Estimated by a model fitted to DFT

compound  space group  case  method  result
zinc-blende ZnSe  -  nearest-neighbour configuration of the H_i defect and Si at a site normally held by Se  estimated HSE06  binding energy for E_F pinned at the valence band's top 0.63 eV
zinc-blende CdTe  -  one F atom in place of a host Te atom as a nearest neighbour of substitutional Ga on the Te site  surrogate HSE06  binding energy (positive if they attract) (F_Te(+1) + Ga_Te(+1) → F_Te–Ga_Te(+2)) 0.22 eV
hafnon, HfSiO4  -  vacancy on the O sublattice with La on the Hf sublattice as its nearest neighbour  ML-HSE06  charge-conserving binding energy for La_Hf(-1) + v_O(-1) → La_Hf–v_O(-2) 0.15 eV
wurtzite BeO  -  B on Be's site next to Mo on Be's site  surrogate HSE06  energy lowering upon pairing, B_Be(+1) + Mo_Be(+2) → B_Be–Mo_Be(+3) -1.21 eV
bixbyite In2O3  Ia-3  complex of substitutional calcium on the indium sublattice and a tungsten atom occupying an indium site  ML-HSE06  energy released by the reaction Ca_In(-1) + W_In(+3) → Ca_In–W_In(+2) 1.35 eV
silicon  -  extra, interstitial N atom beside B on the Si site  ML-predicted HSE06  binding energy with pair and constituents neutral 1.73 eV
litharge-type SnO  -  substitutional manganese on the tin sublattice next to substitutional molybdenum on the tin sublattice  surrogate HSE06  reaction energy gain for Mn_Sn(0) + Mo_Sn(+1) → Mn_Sn–Mo_Sn(+1) 0.53 eV
cubic GaSb  -  substitutional P on the Sb sublattice paired with a Zn_Ga substitution  ML-predicted HSE06  equilibrium binding energy at the valence band's top 0.11 eV
low quartz (SiO2)  -  As substituting for O as a nearest neighbour of the Nb-on-Si substitution  ML-predicted HSE06  binding energy (positive if they attract) (As_O(-1) + Nb_Si(-1) → As_O–Nb_Si(-2)) 0.33 eV
cassiterite (SnO2)  -  substitutional Hf on the Sn site and the Mg_Sn substitutional defect on neighbouring sites  estimated HSE06  binding energy for all-neutral constituents 0.53 eV
cuprite Cu2O  -  complex of substitutional Fe on the Cu site and an interstitial H atom at nearest-neighbour separation  estimated HSE06  binding energy (positive if they attract) (Fe_Cu(+1) + H_i(0) → Fe_Cu–H_i(+1)) 0.29 eV
β-Si3N4  P63/m  Zr-on-Si substitution and an interstitial Fe atom side by side  ML-predicted HSE06  fixed-charge binding energy (q = +2) 0.51 eV
rhombohedral LaAlO3  -  Ge at a site normally held by Al in the first coordination shell of Y occupying one La site  surrogate HSE06  binding energy of the neutral pair 0.02 eV
wurtzite GaN  -  Hf_Ga-Sc_Ga complex  ML-predicted HSE06  fixed-charge binding energy (q = +1) 0.1 eV
crystalline InGaZnO4, with Ga and Zn ordered in rows  -  1NN complex of Y substituting for Ga with substitutional Ti on the In site  estimated HSE06  binding energy (positive if they attract) (Ti_In(+1) + Y_Ga(0) → Ti_In–Y_Ga(+1)) 0.16 eV
3C-SiC  -  Cl on C's site next to Pt on C's site  ML-estimated HSE06  neutral-state association energy 2.09 eV
zircon, ZrSiO4  -  nearest-neighbor pair of tin in place of one zirconium atom and a Mg_Si substitution  estimated HSE06  complex binding energy, Mg_Si(-2) + Sn_Zr(0) → Mg_Si–Sn_Zr(-2) 0.29 eV
zinc-blende ZnTe  -  N_Te substitution paired with O in place of one Te atom  ML-estimated HSE06  binding energy (positive if they attract) (N_Te(-1) + O_Te(0) → N_Te–O_Te(-1)) 0.09 eV
corundum (Al2O3)  -  nearest-neighbor pair of Sr on the Al site and In at an Al site  surrogate HSE06  complex binding energy with E_F at the conduction band's bottom -0.33 eV
zinc-blende SiGe  F-43m  Ca occupying one Si site directly beside substitutional Be on the Ge site, an ordered alloy  estimated HSE06  stabilization energy of the pair in Be_Ge(-2) + Ca_Si(0) + h⁺ → Be_Ge–Ca_Si(-1) 1.09 eV
bulk hexagonal BN  -  complex of interstitial H and substitutional Y on the B site at nearest-neighbour separation  estimated HSE06  pair binding energy (Y_B(0) + H_i(-1) → Y_B–H_i(-1)) 1.16 eV
zinc-blende BAs  -  complex of gallium substituting for boron and tungsten replacing a boron atom  estimated HSE06  binding energy in the neutral charge state 0.07 eV
CuAu-I ordered In0.5Ga0.5As  P-4m2, #115  complex of vanadium in an interstitial position and a Sc dopant on an In site, modeled as an ordered alloy  surrogate hybrid DFT (HSE06)  pair binding energy ((Sc_In-vanadium_i)⁺² formed from Sc_In⁰ + vanadium_i⁺², energy cost of separating the pair) 0.19 eV
zinc-blende GaAs  -  Li on Ga's site next to Te on As's site  surrogate HSE06  binding energy when E_F lies at mid-gap 0.98 eV
monoclinic ZrO2  -  one F atom in an interstitial position next to the Ga_O substitutional defect  estimated HSE06  energy gain upon Ga_O(+1) + F_i(-1) → Ga_O–F_i(0) 1.59 eV
β-Ga2O3  C2/m  single Mo atom replacing Ga directly beside the O vacancy  surrogate HSE06  binding energy (positive if they attract) (between neutral defects) 0.4 eV
wurtzite AlN  -  Fe on Al's site next to interstitial Be  ML-predicted HSE06  binding energy (positive if they attract) (between neutral defects) 1.38 eV
germanium  -  Be occupying one Ge site next to the Be_i defect  surrogate HSE06  fixed-charge binding energy (q = 0) 1.66 eV
rutile GeO2  -  nearest-neighbor pair of titanium substituting for germanium and calcium at a germanium site  ML-estimated HSE06  defect-pair binding energy for Ca_Ge(+2) + Ti_Ge(0) → Ca_Ge–Ti_Ge(+2) 0.24 eV
HfZrO4  Pc  Ge_Zr substitutional defect next to the Be-on-Hf substitution, an ordered alloy  ML-predicted HSE06  pair binding energy (Be_Hf(-2) + Ge_Zr(-2) → Be_Hf–Ge_Zr(-4)) -0.06 eV
tetragonal SrTiO3  -  1NN complex of In at a site normally held by Sr with one Re atom in place of a host Ti atom  estimated HSE06  binding energy of the complex formed via In_Sr(+1) + Re_Ti(+1) → In_Sr–Re_Ti(+2) 0.04 eV
monoclinic HfO2  P21/c  N on O's site next to interstitial K  ML-HSE06  binding energy with the Fermi level at the host's own trapped hole's level -0.64 eV